Surrogate-model predictions

Q: What does surrogate r2SCAN+rVV10 give for ErSb(100) (Fm$\bar{3}$m) on top of TiSi$_{2}$(001) (Cmcm)?
A: The work of separation is 1.33 J/m².

Q: What does surrogate r2SCAN+rVV10 give for Pm-3m TbHg(100) on Fm-3m TiN(100)?
A: The work of separation is 2.11 J/m².

Task: estimate the surrogate r2SCAN+rVV10 result for PtSe$_{2}$(0001) (P$\bar{3}$m1) on top of ThN(111) (Fm$\bar{3}$m).
Answer: work of separation 2.9 J/m²

Q: What does surrogate r2SCAN+rVV10 give for Fm-3m ThO2(110) on Pnma La2TiO5(100)?
A: The work of separation is 1.65 J/m².